Estimates, from a fitted model

Columns: ML-estimated bulk modulus B [gigapascals]; ML-estimated volume per atom [Å³]; ML-estimated thermal conductivity [W m⁻¹ K⁻¹]; ML-estimated Debye temperature θ_D [K]
YbSm6AsO13 145 14.44 2.3 403
VTe3 39.3 25.9 5.4 169
KMnAl2P3H4O14 68 10.42 2.0 543
GaTe4Au 33.3 29.5 1.1 177
LaFe4Bi12 66 25.7 1.6 171
La2Mo2Se5S2 75 22.7 1.7 258
Ca2NiO2S2Si2 70 17.10 2.6 374
ZrP12Ru4 182 14.90 7.3 578
NaFe(SeO3)2 43.5 13.81 2.4 325
Tb3P5 86 20.6 2.4 339
Pr0.2Gd0.8Pd3B0.44 145 16.25 18 255
TaCdSO (P4/nmm, No. 129) 97 16.37 6.0 243
K8Ta2O9 45.2 18.76 1.6 280
ReOsCoFe 312 12.67 38 433
RuC6BrN4O 14.5 19.21 3.2 191
Ca5S5O17 57 13.24 3.7 426
Yb(HO)3 71 8.82 3.5 417
CeAsPt3 132 18.71 6.8 205
GaI 19.9 32.8 1.1 155
TmCu0.15Ag0.85Se2 (R-3m, No. 166) 59 23.8 0.69 202
Ir3I5Pr2 39.9 29.9 1.9 138
La6Mg4SeS4O8 96 17.65 3.0 373
GaSi2Ag5Te2S6 52 23.0 0.27 200
MnNF4 25.7 13.73 1.3 253